Estimates from a network trained on simulations for materials that may not exist (not calculations)

SrLaSb4 (No. 216) | ML-DFT-r2SCAN | lowest plasmon energy 13.4 eV